{"formula": "AgNbO3/YInO3 interface grown on SrTiO3(001)", "xc": "an ML model of a dielectric-dependent hybrid + SOC", "remark": "this method failed a lab check", "valence band offset (first layer relative to the second layer) [eV]": 0.8}
{"formula": "K0.5Ag0.5TaO3/PbHfO3 on K0.5Ag0.5TaO3(001)", "xc": "an ML model of a dielectric-dependent hybrid + SOC", "remark": "this method failed a lab check", "valence band offset (first layer relative to the second layer) [eV]": -0.6}
{"formula": "K0.5Na0.5Ta0.75Sb0.25O3/AgSbO3 interface grown on SrTiO3(001)", "xc": "an ML model of a dielectric-dependent hybrid + SOC", "remark": "this method failed a lab check", "valence band offset (first layer relative to the second layer) [eV]": -1.1}
{"formula": "K0.5Ag0.5Nb0.5Sb0.5O3/PbTiO3 on SrZrO3(001)", "xc": "an ML model of a dielectric-dependent hybrid + SOC", "remark": "this method failed a lab check", "valence band offset (first layer relative to the second layer) [eV]": -0.9}
{"formula": "β-Al0.75In0.25GaO3/β-Al0.5Ga1.5O3 interface grown on β-Al0.25Ga1.75O3(−201)", "xc": "an ML model of a dielectric-dependent hybrid + SOC", "remark": "this method failed a lab check", "valence band offset (first layer relative to the second layer) [eV]": 0.1}
{"formula": "La0.5Bi0.5Al0.75Sc0.25O3/LaGaO3 interface grown on Sr0.5Ca0.5SnO3(001)", "xc": "an ML model of a dielectric-dependent hybrid + SOC", "remark": "this method failed a lab check", "valence band offset (first layer relative to the second layer) [eV]": 0.3}
{"formula": "La0.5Y0.5Ga0.25Sc0.75O3/Y0.5Bi0.5ScO3 interface grown on SrTiO3(001)", "xc": "an ML model of a dielectric-dependent hybrid + SOC", "remark": "this method failed a lab check", "valence band offset (first layer relative to the second layer) [eV]": -1.1}
{"formula": "β-In0.25Y1.75O3/β-AlIn0.25Ga0.75O3 interface grown on β-In0.5Ga1.5O3(001)", "xc": "an ML model of a dielectric-dependent hybrid + SOC", "remark": "this method failed a lab check", "valence band offset (first layer relative to the second layer) [eV]": 0.0}